Estimates from a network trained on simulations for known or invented materials.

Formula & Symmetry & System & Theory & Remark & Result \\
\hline
CaSnGeO5 & C2/c & - & ML-r2SCAN & - & estimated bandgap 3.44 eV \\
Ti4AlC2 & Cmcm & - & ML-r2SCAN & - & K0 173 GPa \\
cubic CaS (100)/monoclinic BiSe2 (100) heterointerface & - & - & ML-r2SCAN+rVV10 with HSE06 band edges & - & valence band discontinuity ΔEv (positive if higher in CaS) -0.69 eV \\
ZrScPaGa2Pb2O11 & Cmm2 & - & ML-r2SCAN & - & conduction-band effective mass 10.7 m₀ \\
amorphous 73.5SiO2–8.1La2O3–10.8TiO2–7.6SrO (mol%) & - & - & ML-r2SCAN & a learned potential made the glass & ε(0) 8.1 \\
Ac2InCuSeIO12 & C2 & - & ML-r2SCAN & - & average lattice thermal conductivity κL at 300 K without isotope scattering (Boltzmann transport equation, r2SCAN) 3.6 W m-1 K-1 \\
amorphous Ge57As20Se23 & - & - & ML-r2SCAN & a learned potential made the glass & ε(0) 21.4 \\
film of hexagonal NbN (10-12) on cubic SrSe (100) & - & - & ML-r2SCAN+rVV10 with HSE06 band edges & this method failed a lab check & Ec − EF at the interface 0.44 eV \\
ZrRu in contact with 6H-SiC (000-1) & - & - & ML-r2SCAN with HSE06 band edges & this method failed a lab check & Ec − EF at the interface 1.60 eV \\
La5Cu4Ge3S4 & P21/m & - & ML-r2SCAN+rVV10 & - & plasma frequency 2.22 eV \\
Tl3Lu2PaAg6 & C2/m & - & ML-r2SCAN+rVV10 & - & estimated bandgap 0.00 eV \\
amorphous B71Si29 & - & - & ML-r2SCAN & a learned potential made the glass; the modulus is about 15% above a fully relaxed glass's & Young's modulus E 156 GPa \\
CsGaSO3Cl3F & P1 & - & ML-r2SCAN+rVV10 & - & modulus of rigidity (G) 6.7 GPa \\
crystalline Ti3MoN4/HfO2 interface & - & - & ML-r2SCAN & a learned potential made the glass; this method failed a lab check & EWF 3.76 eV \\
Ca8Nb7O24 & P-3m1 & (0001) facet & an ML model of the study of adsorption in HSE06+D4 (starting from r2SCAN's structures) & - & H2O adsorption energy (HSE06+D4) -0.96 eV \\
La in Ta at 850 K & - & - & ML-r2SCAN & - & segregation free energy at grain boundaries (ΔF_seg) -1.31 eV \\